Neural-network predictions for possibly hypothetical materials (not calculations)

1. ordered In0.5Al0.5P (I-42d), Si atom occupying a P lattice site (Si_P): ML-hybrid DFT (HSE06) (remark: further charges may be stable) (-1/0) charge transition level above the VBM 0.58 eV